Every entry in this file is a machine-learned estimate of what the listed functional would return, not a calculated or measured result. Some random noise has been added.

For reference, the ML-predicted HSE binding energy (positive if they attract) (between neutral defects) for Au on Al's site next to O on N's site in wurtzite AlN (P63mc) is 4.57 eV.
We consider a single sulfur atom replacing Mo next to an adsorbed nitrogen atom in ML MoTe2 (remark: all defects neutral), for which the ML-predicted HSE binding energy is 0.8 eV.
The ML-predicted HSE number for the binding energy (positive means attraction) for neutral pair from neutral constituents of the carbon-vacancy pair (C_Te–V_Te) in CdTe (cadmium(II) telluride) is about 1.5 eV.
The binding energy (positive if they attract) (between neutral defects) that ML-predicted HSE assigns to a complex of a C-for-O substitution and an As-for-Y substitution in cubic yttria (Ia-3, no. 206) is 5.33 eV.
ML-predicted HSE predicts the binding energy (positive if they attract) (between neutral defects) for a nearest-neighbor Se_O–Bi_O pair in alpha-quartz silicon dioxide to be 0.2 eV.
For the binding energy (positive if they attract) (between neutral defects) for an interstitial Hf atom neighboring an interstitial W atom in antiferrodistortive strontium titanium oxide, the ML-predicted HSE value is 0.31 eV.
ML-predicted HSE | the hafnium adatom next to an adsorbed hafnium atom in ML WS2 | neutral-state binding energy | 2.40 eV
Applied to a complex of Ti-site Y and an interstitial Ni atom (Y_Ti–Ni_i) in anatase titania (#141), ML-predicted HSE gives the pairing energy (neutral defects, energy released on pairing) as 3.7 eV.
What does ML-predicted HSE give for the Eb for neutral defects (isolated defects minus complex) of F on O's site next to interstitial F in alpha-SnO (P4/nmm)? 0.9 eV.
Within ML-predicted HSE, the binding energy (positive if they attract) (between neutral defects) for interstitial Fe next to interstitial Pd in Si2N2O (Cmc21) comes to 2.5 eV.
Applied to interstitial Cu adjacent to interstitial N (Cu$_{i}$–N$_{i}$) in CuAu-I ordered In$_{0.5}$Ga$_{0.5}$As (an ordered alloy), ML-predicted HSE gives the pairing energy (energy cost of separating the pair) for neutral pair from neutral constituents as about 1.6 eV.
For H on Sb's site next to interstitial Sc in zinc-blende GaSb (F-43m), the ML-predicted HSE pairing energy for neutral defects (> 0 is attractive) is 1.91 eV.
In this work, the pair binding energy (neutral defects, positive if bound) for the (Zr_Mo–P_Mo) defect complex in 2H-MoS₂ at the ML-predicted HSE level is 0.28 eV.
Within ML-predicted HSE, the complex binding energy (neutral defects, positive means attraction) for P on Si's site next to Zr on Si's site in HfSiO4 (I41/amd) comes to about 0.7 eV.
The ML-predicted HSE functional places the complex binding energy for neutral pair from neutral constituents (energy cost of separating the pair) for Te at the O position complexed with Cu at the Ti position in rutile (TiO$_2$) at 3.6 eV.
For reference, the ML-predicted HSE binding energy Eb (neutral defects, isolated defects minus complex) for an interstitial Na atom neighboring a substitutional Bi impurity at the F site in cubic calcium fluoride (CaF2) (Fm-3m) is 4.3 eV.
With ML-predicted HSE, the pair binding energy (neutral pair from neutral constituents, positive means attraction) for a hafnium-on-copper substitution next to a sodium-on-copper substitution in cuprite (dicopper oxide) is 0.9 eV.
